According to an ML model of the study of a defect (r2SCAN, against HSE06's band edges), Cd vacancy in BaCd2O3 in Pmmn (remark: further charges may be stable) has a defect's formation energy in mid-gap, under the growth that favours it of 2.2 eV. According to ML-r²SCAN, AgIn$_2$SbTe$_2$ (001) in Cm (from the bulk band edges) has an ionization energy of 4.8 eV. According to ML-r2SCAN+rVV10, amorphous Al$_2$O$_3$–Na$_2$O–SiO$_2$–La$_2$O$_3$ (27 mol% Al$_2$O$_3$, 19.7 mol% Na$_2$O, 36.1 mol% SiO$_2$, 17.2 mol% La$_2$O$_3$) (remark: a learned potential made the glass) has a Young's modulus of 75 GPa. At the ML-r2SCAN and r2SCAN+rVV10 level, HfGeS3 in Pnma shows an electronic permittivity of 7.5. According to ML-r²SCAN, Hf$_4$Zn in I4/m has a predicted band gap of 0.0 eV. According to ML-r²SCAN, NbAsO$_4$ in Pna2$_1$ has an electronic permittivity by r2SCAN of 5.1. At the ML-r2SCAN+rVV10 with HSE06 band edges level, SrS$_2$(100) with a Mo$_2$C(101) overlayer (remark: this method failed a lab check) shows an electron barrier of 1.5 eV. According to ML-HSE, Li at an interstitial site ($\mathrm{Li_{i}}$) in KB$_5$C in P4mm (remark: further charges may be stable) has a transition level above valence band (+1/0) of 1.8 eV. According to ML-PBEsol + spin-orbit coupling, Li$_2$ZrV in P2$_1$2$_1$2$_1$ has a phonon-limited resistivity at 300 K of 100 μΩ cm. According to ML-r²SCAN, Ca$_{11}$Pd$_4$Cd$_9$ (110) in Cmmm has a work function of 2.9 eV. According to ML-r²SCAN, Sr2La2SiO7 in P21 has a static dielectric constant of 18. According to ML-r2SCAN+U, NiInSbO$_6$ in P4$_2$nm (remark: without LO-TO splitting) has a highest zone-center phonon frequency of 756 cm-1. At the ML-r2SCAN+rVV10 level, amorphous Sb$_{16}$Te$_{18}$Se$_{66}$ (at.%) (remark: a learned potential made the glass) shows a Young's modulus of 17 GPa. At the ML-r²SCAN level, Sc$_2$NiB$_2$ (11$\bar{2}$0) in P6$_3$/mmc shows a work function of 3.3 eV. At the ML-GGA-PBEsol level, CaAg4Cl8 in I4/mmm shows a phonon-limited resistivity at 300 K of 93 μΩ cm. At the ML-r2SCAN+rVV10 level, Hg2CaTe3 in Imm2 shows a bulk modulus of 36 GPa.